La₂₄In₈Co₄AgRh₃ (Pm, No. 6) was studied in ML-r²SCAN, where its free-carrier plasma frequency equals 1.45 eV.